Estimates, from a fitted model

Columns: ML-estimated static relative permittivity; ML-estimated band gap energy [eV]; ML-estimated volume per atom [Å³]
Bi2NiO6Ti is 64, 2.37, 12.51
Ba4.96Ca0.04Nb2Ta2O15 is 32, 3.84, 14.31
CdSb2Si is 15, 0.99, 29.2
Ge3IrS9Sr is 10, 2.15, 22.8
Hf2La2O5Se2 is 22, 2.54, 17.97
FeO6SbTi is 26, 2.21, 10.77
O4Sm2Sr (I4/mmm, No. 139) is 22, 5.05, 15.64
Ba2Yb0.2Ce0.018Dy0.8NbO6.04 is 41, 3.45, 15.07